Machine-learning estimates, not calculations

1. film of Na (110) on Y₂SiO₅ (001) (X2 oxyorthosilicate structure): surrogate r²SCAN+rVV10 (remark: this method failed a lab check: a work of adhesion's change between two substrates) work of separation 0.7 J/m²
2. BaMoO₃ (100)/TaB₂ (101̄2): surrogate r²SCAN+rVV10 work of separation 2.8 J/m²
3. MgTa₂O₆ (100)/BaSiF₆ (112̄0): surrogate r²SCAN+rVV10 work of separation 0.5 J/m²
4. P6/mmm YB2(11-20) on Pna21 ZnGeN2(010): surrogate r²SCAN+rVV10 (remark: this method failed a lab check: work of separation) work of separation 2.4 J/m²
5. ZrSi (010)/Nb₂Se₉ (001): surrogate r²SCAN+rVV10 (remark: this method failed a lab check: work of separation) work of separation 0.9 J/m²
6. LaCuO₃ (101̄4)/SiTe₂ (011̄1): surrogate r²SCAN+rVV10 work of separation 1.4 J/m²
7. Pb (100)/SrMoO₄ (001): surrogate r²SCAN+rVV10 (remark: this method failed a lab check: work of separation) work of separation 0.4 J/m²
8. Re (101̄1)/W₅Si₃ (100): surrogate r²SCAN+rVV10 work of separation 3.8 J/m²